Calculated results with some random noise added

| Crystal | Space group | System | Method | Remark | Result |
|---|---|---|---|---|---|
| diamond cubic Si | Fd-3m | B on Si's site next to In on Si's site | approximate HSE06 | - | association energy for (B_Si-In_Si)′ from B_Si′ + In_Si× (positive = bound) -0.1 eV |
| ferroelectric orthorhombic hafnium dioxide | - | defect pair of a Si substitutional on Hf and a Zr substitutional on Hf | approximate HSE06 | - | association energy for (Si_Hf-Zr_Hf)′ from Si_Hf′ + Zr_Hf× (positive = bound) -0.04 eV |
| BN | F-43m | Fe migration by the interstitial mechanism, zinc-blende, charge 0, unpaired electrons: 2 | approximate r2SCAN | - | 3D migration energy barrier Em 1.01 eV |
| 4H-carborundum | - | defect pair of a Si vacancy and an O interstitial defect | approximate HSE06 | v_Si–O_i(-2) can rearrange into a lower defect; v_Si–O_i can rearrange into a lower defect; v_Si can rearrange into a lower defect | association energy for (V_Si-O_i)′′ from V_Si′′ + O_i× (positive = bound) 2.5 eV |
| HfZrO4 | Pc | Y on Hf's site, an ordered alloy | approximate HSE06 | - | (-1/0) thermodynamic transition level above the valence band edge 0.42 eV |
| cubic Y2O3 | Ia-3 | F on O's site next to Si on Y's site | approximate HSE06 | - | association energy for (F_O-Si_Y)′′ from F_O′ + Si_Y′ (positive = bound) 1.18 eV |